Predictions of a model fitted to DFT for materials that may not exist (not first-principles results):

The (101̄1) face of ZnB₉N (space group R3̄m) (from the bulk band edges) was studied in ML-DFT-HSE06, where its VBM depth below vacuum equals 5.20 eV.
The (10-4) surface of Mn3(PO4)2 (space group P21/c) (from the bulk band edges) was studied in ML-DFT-HSE06, where its VBM depth below vacuum equals 7.47 eV.
Within ML-DFT-r2SCAN, the (010) face of Ba₂CdWO₆ (space group C2/m) (from the bulk band edges) is found to have a VBM depth below vacuum of 6.07 eV.
The (100) face of Sr₂LaNbO₆ (space group P2₁/c) (from the bulk band edges) was studied in ML-DFT-r2SCAN, where its VBM depth below vacuum equals 5.57 eV.
Within ML-DFT-HSE06, the (110) face of magnesium orthosilicate (Mg₂SiO₄) (space group I4/mmm) (from the bulk band edges) is found to have a VBM depth below vacuum of 7.57 eV.
Within ML-r2SCAN+rVV10, the (001) face of TlCr₃Se₅ (space group C2/m) (from the bulk band edges) is found to have a VBM depth below vacuum of 4.31 eV.
Within ML-DFT-HSE06, the (21̄1̄6) face of BiCdInBr₆ (space group P3̄1c) (from the bulk band edges) is found to have a VBM depth below vacuum of 6.22 eV.
The (210) face of strontium selenate (SrSeO₄) (space group Pnma) (from the bulk band edges) was studied in ML-DFT-r2SCAN, where its VBM depth below vacuum equals 8.37 eV.
Within ML-DFT-HSE06, the (130) face of AgSb₅O₁₃ (space group Cmcm) (from the bulk band edges) is found to have a VBM depth below vacuum of 7.87 eV.
Within ML-DFT-HSE06, the (121̄) face of TiAsO₃ (space group P1̄) (from the bulk band edges) is found to have a VBM depth below vacuum of 5.75 eV.
The (101̄1) face of SrCa₂Cd₃H₃F₉ (space group P3̄1m) (from the bulk band edges) was studied in ML-DFT-HSE06, where its VBM depth below vacuum equals 7.22 eV.
The (101̄0) face of paralstonite barium calcium carbonate (from the bulk band edges) was studied in ML-DFT-r2SCAN, where its VBM depth below vacuum equals 6.47 eV.